All results below come from a machine-learned surrogate that estimates what the named method would give; none is a calculation or measurement. Some random noise has been added.

The short answer is that the ML-estimated r2SCAN interface segregation energy (lowest-energy interface site minus semiconductor bulk site) for the H_i defect in the interfacial region of ZrIr3/Si(111) (remark: an idealized interface) is -1.02 eV.
For the Zn_Si substitutional defect at the SiGe3(001) face beneath a layer of amorphous Y0.9Hf0.1O1.55 (remark: an idealized interface; a learned potential made the glass), the segregation energy (dopant energy at the best interface site minus that inside the semiconductor) expected from ML-estimated r2SCAN is -0.5 eV.
The ML-estimated r2SCAN value of the segregation energy for one Sb atom in place of a host Ge atom at the interface between Ca5Si3 (relaxed from COD 1525743) and Ge(001) (remark: an idealized interface) is -1.7 eV.
Method: ML-estimated r2SCAN; property: bulk-to-interface transfer energy (dopant energy at the best interface site minus that in the semiconductor); structure: the NiSi/Ge(001) heterointerface hosting one Ru atom in an interstitial position (remark: an idealized interface); value: -2.8 eV.
Question: For interstitial Nb at an interface site in the Zr5Ge3/Si(111) stack (remark: an idealized interface), what is the segregation energy (energy change on moving the dopant from inside the semiconductor to its most stable interface site) in ML-estimated r2SCAN? Answer: -2.99 eV.
The interface segregation energy (referenced to the dopant inside the semiconductor, negative if the best interface site attracts it) obtained with ML-estimated r2SCAN for interstitial Au sitting between the amorphous Ga0.9Al0.1O1.5 film and the Si(001) surface (remark: an idealized interface; a learned potential made the glass) is about -1.13 eV.
Property: best-site segregation energy; system: one Be atom in place of a host Si atom placed at the V (bcc)-on-Si(110) interface (remark: an idealized interface); ML-estimated r2SCAN value: -2.16 eV.
With the ML-estimated r2SCAN functional, the interface segregation energy (referenced to the dopant inside the semiconductor, negative if the best interface site attracts it) for the Zn_Si substitutional defect sitting between the ScNiGa2 film and the Si(001) surface (remark: an idealized interface) works out to -2.01 eV.
Q: What is the ML-estimated r2SCAN interfacial segregation energy for a substitutional Zn atom at the interface that SiGe(001) forms with V3Si (A15) (remark: an idealized interface)? A: about -1.5 eV.
The ML-estimated r2SCAN functional places the interfacial dopant segregation energy for an extra C atom between lattice sites at the interface that Si(110) forms with VPt2 (relaxed from COD 1538092) (remark: an idealized interface) at -2.31 eV.
For La (fcc) on Ge(111) with H at an interstitial site at the interface (remark: an idealized interface), we find the ML-estimated r2SCAN interface segregation energy (lowest-energy interface site minus semiconductor bulk site) to be -1.46 eV.
Evaluating the segregation energy (dopant energy at the best interface site minus that inside the semiconductor) for N at a site normally held by Si at the interface of Nb on SiGe(001) (remark: an idealized interface) with ML-estimated r2SCAN gives -2.8 eV.
